BaVTe3 in P4_1
functional: ML-r2SCAN meta-GGA
ω_LO,max at Γ: 261 cm⁻¹

ordered Si1.5Ge0.5S3 in I-42d
functional: ML-r2SCAN meta-GGA
longitudinal d_max: 6.7 pC/N

Fe2Au in Pnma
functional: ML-r2SCAN meta-GGA
bare intraband plasma frequency ħω_p: 5.67 eV

Rb2CuCrF6 in Fm-3m
functional: ML-r2SCAN+U
max. atomic moment: 2.57 μB

Ag2SnTe in P-6m2
functional: ML-r2SCAN meta-GGA
Poisson's ratio ν: 0.398

Ca3Rh2Pd2As4 in P-3m1
functional: ML-r2SCAN meta-GGA
smallest principal value of unscreened ħω_p: 0.86 eV

TiV2Co2Mo4 in C2/m
functional: ML-r2SCAN meta-GGA
⟨ε_2^inter⟩ (800–2500 nm): 63.4

TiZrSi in Fmmm
functional: ML-r2SCAN meta-GGA
cohesive energy per atom with spin-orbit coupling (SOC): 5.72 eV/atom

BeAl2SiN4 in Pc
functional: ML-r2SCAN meta-GGA
elastic modulus (E): 380 GPa

Cs2LiCuTe2 in Ibam
functional: ML-r2SCAN+rVV10
elastic modulus (E): 30.4 GPa

ZnCo2 in I2_13
functional: ML-r2SCAN+rVV10 and r2SCAN
effective LO phonon energy ħω_LO: 42.6 meV

GdMg21Ni7Au in R-3m
functional: ML-r2SCAN meta-GGA
elastic constant C13: 34 GPa

YAu2Al4 in Pnma
functional: ML-r2SCAN meta-GGA
CIE 1976 lightness: 78.4

Y3Al3Cu2Nb in P-6
functional: ML-r2SCAN meta-GGA
width of the photon-energy range with hyperbolic dispersion: 0.000 eV

Sb6ClO8F in P-1
functional: ML-r2SCAN meta-GGA
phonon band centre: 281 cm⁻¹

La8PdSn2 in I-4m2
functional: ML-r2SCAN meta-GGA
imaginary part of the interband dielectric function at 1.25 eV: 34.7